GaMoIrO6 [P42nm]
functional: ML-DFT-HSE06
high-frequency dielectric constant: 8

Na2LiHg3As3O12 [Pnma]
functional: ML-DFT-HSE06
high-frequency dielectric constant: 3.3

clinoatacamite (Cu2(OH)3Cl)
functional: ML-DFT-r2SCAN
high-frequency dielectric constant: 3.8

ZnGa10Cr2As2S13 [Cm]
functional: ML-DFT-r2SCAN
electronic contribution to the dielectric constant from r2SCAN: 6.9

CaBi2RuO6 [C2]
functional: ML-DFT-HSE06
high-frequency dielectric constant: 5.6

Sr3Sc4O9 [R32]
functional: ML-DFT-HSE06
high-frequency dielectric constant: 3.8

Li4Ru3Rh3P5O25 [P1]
functional: ML-DFT-r2SCAN
high-frequency dielectric constant: 5.9

Be2OS [R-3]
functional: ML-DFT-r2SCAN
electronic contribution to the dielectric constant from r2SCAN: 4.0

CaTaAsO6 [Pna21]
functional: ML-DFT-r2SCAN
high-frequency dielectric constant: 4.3

ordered MoSe0.5S1.5 [P63/mmc]
functional: ML-r2SCAN and r2SCAN+rVV10
high-frequency dielectric constant: 12

BaSr2Te3 [P-3m1]
functional: ML-r2SCAN and r2SCAN+rVV10
high-frequency dielectric constant: 5.4

Pr2ThS5 [Pnma]
functional: ML-DFT-HSE06
high-frequency dielectric constant: 6.8

KTlRuO4 [I41/a]
functional: ML-DFT-HSE06
high-frequency dielectric constant: 4.8

Cs2MgBeAs2 [I4/mmm]
functional: ML-r2SCANh
high-frequency dielectric constant: 5.5

Sm6Mg3GaSbO16 [Pbam]
functional: ML-DFT-r2SCAN
high-frequency dielectric constant: 4.0

CaTaF7 [P-1]
functional: ML-DFT-HSE06
high-frequency dielectric constant: 2.2

Co(SO4)F [P-1]
functional: ML-DFT-HSE06
high-frequency dielectric constant: 3.6

Cd5P5H8C8Cl7 [C2/c]
functional: ML-DFT-HSE06
high-frequency dielectric constant: 3.8

TlLiSiO4 [P21/c]
functional: ML-DFT-r2SCAN
electronic contribution to the dielectric constant from r2SCAN: 3.6

BAsO3Se [P21]
functional: ML-DFT-HSE06
high-frequency dielectric constant: 3.5

RbInO2 [Ima2]
functional: ML-DFT-r2SCAN
electronic contribution to the dielectric constant from r2SCAN: 3.3

Mg2InAlO5 [Cmcm]
functional: ML-DFT-HSE06
high-frequency dielectric constant: 3.3

Sr4Mn3O10 [Cmce]
functional: ML-DFT-HSE06
high-frequency dielectric constant: 4.6

BaLa2S4 [Pnma]
functional: ML-DFT-HSE06
high-frequency dielectric constant: 5.3

In3AsTe3 [Cm]
functional: ML-DFT-HSE06
high-frequency dielectric constant: 10

DyAlWO6 [Pna21]
functional: ML-r2SCANh
high-frequency dielectric constant: 4.2

Mg2Sc2O5 [Pbam]
functional: ML-DFT-HSE06
high-frequency dielectric constant: 3.5

La4TbPrSc6As4O24 [P-1]
functional: ML-DFT-HSE06
high-frequency dielectric constant: 4.2

half-Heusler ZrRhSb
functional: ML-DFT-HSE06
high-frequency dielectric constant: 14

Ba3CaGeN4 [P1]
functional: ML-DFT-r2SCAN
electronic contribution to the dielectric constant from r2SCAN: 6.2

BaZnHfZrO6 [F-43m]
functional: ML-DFT-r2SCAN
electronic contribution to the dielectric constant from r2SCAN: 4.5

Li4Cu2SbAsS8 [P1]
functional: ML-DFT-r2SCAN
electronic contribution to the dielectric constant from r2SCAN: 6.3